Estimated by a model fitted to DFT

formula & space group & system & method & remark & result \\
\hline
c-silicon & - & Pt on a lattice site neighboring a vanadium interstitial & estimated HSE06 & - & binding energy (positive if they attract) (between neutral defects) 1.6 eV \\
monoclinic HfO2 & - & Cu interstitial paired with one Fe atom in place of a host Hf atom at nearest-neighbour distance & surrogate HSE06 & shallow levels aren't counted & ε(+3/+2) referenced to the valence band edge 0.15 eV \\
wurtzite ZnO & - & Ge substituting for Zn adjacent to the B_Zn substitutional defect & surrogate HSE06 & - & binding energy at E_F = the valence band's top -0.69 eV \\
α-quartz SiO2 & - & nearest-neighbor pair of a P atom occupying a Si site and Br replacing an O atom & estimated HSE06 & - & reaction energy gain for Br_O(+1) + P_Si(+1) → Br_O–P_Si(+2) -1.15 eV \\
bixbyite In2O3 & - & complex of Ca substituting for In and the Ti_In substitutional defect at nearest-neighbour separation & ML-HSE06 & - & energy gain upon Ca_In(+1) + Ti_In(+1) → Ca_In–Ti_In(+2) 0.08 eV \\
zinc-blende GaP & - & complex of cadmium replacing a gallium atom and a Se_P substitution & estimated HSE06 & - & Fermi-level-dependent binding energy at the valence band's top 0.58 eV \\
wurtzite AlN & P63mc & Sc on Al's site next to Y on Al's site & estimated HSE06 & shallow levels aren't counted & +1/0 ionization level above the VBM 0.17 eV \\
β-Si3N4 & - & 1NN complex of a single Si interstitial with a single Ti atom replacing Si & estimated HSE06 & shallow levels aren't counted & E(-1/-2) − E_VBM 4.85 eV \\
rhombohedral LaAlO3 & - & calcium substituting for aluminum next to a tungsten atom occupying a lanthanum site & ML-estimated HSE06 & shallow levels aren't counted & energy of the +4/+3 transition above the valence band top 0.04 eV \\
zinc-blende AlAs & - & As monovacancy paired with B on the Al sublattice at nearest-neighbour distance & ML-estimated HSE06 & - & binding energy (positive if they attract) (Fermi level at the valence band's top) 0.35 eV \\
4H-SiC & P63mc & In on C's site next to Sn on C's site & ML-estimated HSE06 & - & fixed-charge binding energy for In_C(-1) + Sn_C(0) → In_C–Sn_C(-1) -0.11 eV \\
zinc-blende SiGe & - & extra, interstitial H atom paired with an extra, interstitial N atom, an ordered alloy & ML-predicted HSE06 & - & neutral binding energy 2.23 eV \\
wurtzite BeO & - & nearest-neighbor pair of a W_Be substitution and lanthanum replacing a beryllium atom & ML-predicted HSE06 & shallow levels aren't counted & distance of the +4/+3 level below the conduction band 8.24 eV \\
rutile SnO2 & P42/mnm & Ni_i defect in the first coordination shell of a single B atom replacing Sn & ML-estimated HSE06 & - & pair binding energy at total charge +1 2.28 eV \\
C & Fd-3m & Be migration by the interstitial mechanism, diamond-cubic, charge +2 & ML-r2SCAN & - & migration barrier 1.34 eV \\
anatase TiO2 & - & B atom occupying a Ti site paired with interstitial N & ML-estimated HSE06 & - & complex binding energy for total charge -1 0.97 eV \\
crystalline InGaZnO4, with Ga and Zn ordered in rows & - & empty Ga lattice site and the Zr-on-In substitution on neighbouring sites & estimated HSE06 & - & binding energy of the +3 complex 0.64 eV \\
Y3Al5O12 & Ia-3d & In_i [+3], garnet & estimated r2SCAN & - & energy barrier for diffusion (excluding formation) 1.1 eV \\
zinc-blende InP & F-43m & extra N atom between lattice sites directly beside an extra F atom between lattice sites & ML-HSE06 & - & binding energy (positive if they attract) (F_i(-1) + N_i(-1) → F_i–N_i(-2)) 0.13 eV \\
β-Ga2O3 & - & extra, interstitial gallium atom next to a Na_i interstitial & ML-HSE06 & shallow levels aren't counted & +4/+2 level relative to the VBM 3.22 eV \\
baddeleyite (ZrO2) & - & Co at an interstitial site with Ge on the Zr sublattice as its nearest neighbour & estimated HSE06 & shallow levels aren't counted & energy of the -1/-2 transition below the conduction band bottom 0.83 eV \\
alpha-quartz GeO2 & P3121 & Cu at a Ge site next to a missing O atom & surrogate HSE06 & - & binding energy, neutral complex from neutral partners 4.2 eV \\
GaSb-I & - & complex of substitutional Sc on the Ga sublattice and a Sb_i interstitial & ML-HSE06 & shallow levels aren't counted & transition level above valence band (0/-1) 0.58 eV \\
fluorite CeO2 & - & substitutional P on the Ce site directly beside Mg substituting for Ce & estimated HSE06 & - & neutral binding energy 2.86 eV \\